Surrogate-model predictions

We ran ML-r²SCAN+rVV10 on hexagonal Sc$_{5}$Ge$_{3}$(10$\bar{1}$0) with a tetragonal WSi$_{2}$(001) overlayer and found that its interfacial work of separation is 3.52 J/m².
When cubic ScAuSn(110) with a tetragonal NbGa$_{3}$(001) overlayer is calculated with ML-r²SCAN+rVV10 (remark: this method failed a lab check: work of separation), the interfacial work of separation is 2.48 J/m².
We ran ML-r²SCAN+rVV10 on CuPd(110) on La-ended La2SiO5(010) (X1 oxyorthosilicate structure) (remark: this method failed a lab check: a work of adhesion's change between two substrates) and found that its interfacial work of separation is 1.19 J/m².
We ran ML-r²SCAN+rVV10 on hexagonal K$_{3}$Sb(0001) with a cubic Na(110) overlayer (remark: this method failed a lab check: work of separation) and found that its interfacial work of separation is 0.26 J/m².
We ran ML-r²SCAN+rVV10 on hexagonal NdGa$_{2}$(0001) with a cubic Al(111) overlayer and found that its interfacial work of separation is 2.32 J/m².
When rhombohedral RbTmO$_{2}$(10$\bar{1}$4) with a cubic PtSn$_{2}$(111) overlayer is calculated with ML-r²SCAN+rVV10 (remark: this method failed a lab check: work of separation), the interfacial work of separation is 0.67 J/m².
We ran ML-r²SCAN+rVV10 on cubic TlBr(110) with a cubic RuAl(110) overlayer (remark: this method failed a lab check: work of separation) and found that its interfacial work of separation is 0.97 J/m².
We ran ML-r²SCAN+rVV10 on cubic NbC(100) with a hexagonal YCo$_{5}$(10$\bar{1}$0) overlayer and found that its interfacial work of separation is 3.32 J/m².